Estimates, from a fitted model

For each compound: ML-estimated ε_0; ML-estimated total thermal conductivity [W/(m K)]
Al₀.₃₅In₀.₆₅N, 11 20.7
RbMgCdAgTe₃, 10 0.430
HoMnNbO6, 23 2.14
KBaF₃, 8 2.42
Y5IO7, 13 3.59
Rb₁₂Mg₂NiO₉, 9 1.04
Ta₂Al₂H₂CO₁₀, 13 2.33
LiMg₀.₄₃Zn₀.₅₇PO₄, 7.6 2.18
indium(III) chloride [C2/m], 6.3 1.72
NiPb₆Se₁₀O₂₇, 15 1.17
SrZr₄(MnO₄)₃, 30 2.29
BiH₄Se₂NO₈, 13 0.95
NdSb₃O₉, 14 4.79
Ca₀.₁Fe₀.₉O, 20 3.32
Ba₂MgGe₂S₇, 9 1.08
BeGeAs₂ [I4̄2d], 12 36.2
Cs2Rb3Cl5, 5.7 0.95
LiNO₂, 5.8 2.54
Y₂.₈₅La₀.₁₅Fe₅O₁₂, 18 5.5
Fe₂W₃O₈, 15 5.3
Sc₀.₁₂Cr₁.₈₈WO₆, 17 7.4
Cs₄Fe₂O₅, 11 1.43
HBr₅, 5.2 0.79
PbSn0.78Zn0.22O3, 58 1.52
Sc₂FeO₄, 14 5.7
Rb₃AsSe₃, 7.4 0.67
TiPH₃O₅, 9 2.41
YGeO₃, 10 8.1
FeCu3H6Br2O6, 7.8 2.72
Be₃TeSe₆, 13 1.91
Eu₀.₈₅Sr₀.₁₅MnO₃, 23 2.63
Ca₀.₅Cu₀.₅MnO₃, 18 3.30